At the ML-RPBE level, the (110) facet of GaSc2Y2S3 in Pm-3m shows a RPBE-calculated hydrogen adsorption energy ΔE_H* of -0.26 eV.

At the ML-RPBE level, the (111) facet of Pd5As3 in Amm2 shows a RPBE-calculated hydrogen adsorption energy ΔE_H* of -0.06 eV.

At the ML-RPBE level, the (101) surface of MnGe in P4/mmm shows a RPBE-calculated hydrogen adsorption energy ΔE_H* of 0.01 eV.

At the ML-r2SCAN level, the (103) facet of VAsRu5W in P4mm shows an E_ad of H using r²SCAN of -0.89 eV.

At the ML-RPBE level, the (001) facet of Cu2Au2La in P4/nmm shows a RPBE-calculated carbon adsorption energy ΔE_C* of 3.24 eV.

According to ML-r2SCAN, the (310) facet of Ga5Cu2Ba in Immm has an E_ad of S using r²SCAN of -1.61 eV.

According to an ML model of the study of adsorption in HSE06+D4 (starting from r2SCAN's structures), the (11-23) surface of KRbPdBr6O18 in R-3 has an adsorption energy ΔE_H calculated with HSE06+D4 of -1.51 eV.

According to ML-RPBE, the (001) facet of Al6Co5In in Immm has a RPBE-calculated sulfur adsorption energy ΔE_S* of -0.70 eV.

According to ML-RPBE, the (110) facet of In5AgZr4 in P4/mmm has a RPBE-calculated hydrogen adsorption energy ΔE_H* of -0.53 eV.

At the ML-RPBE level, the (101) facet of In2Ga11Ge2Bi5P5Pb in I4mm shows an OH adsorption energy using the revised PBE functional of Hammer, Hansen and Nørskov of -0.36 eV.

According to ML-RPBE, the (102) facet of MnSmSb2 in P4/nmm has a RPBE-calculated hydrogen adsorption energy ΔE_H* of -0.16 eV.

According to an ML model of the study of adsorption in HSE06+D4 (starting from r2SCAN's structures), the (10-10) facet of TiHf5N6 in P3m1 has an adsorption energy ΔE_N calculated with HSE06+D4 of -1.06 eV.

At the ML-RPBE level, the (001) facet of CuPdSrSb2 in P4/nmm shows a RPBE-calculated hydrogen adsorption energy ΔE_H* of 0.12 eV.

At the ML-r2SCAN level, the (010) surface of CuHg2Te3 in Imm2 shows a CH3 adsorption energy using the regularized-restored SCAN (r²SCAN) functional of 0.77 eV.

According to ML-BEEF-vdW, on RPBE's structures, the (11-20) facet of Fe5VNbZrB2 in R3m has an O adsorption energy (BEEF-vdW) of -2.25 eV.

At the ML model of the study of adsorption in HSE06 (starting from r2SCAN's structures) level, the (001) facet of IrNi3Er4 in Pmm2 shows a HSE06 adsorption energy of S of -2.85 eV.